Students should remember that cubic Cs2Na0.75Li0.25ScCl6 (Fm-3m, #225) has an ML-estimated band gap energy of 5.62 eV.
Students should remember that K6Ba7Sn5S20 (potassium barium tin sulfide) has an ML-estimated band gap energy of 3.05 eV.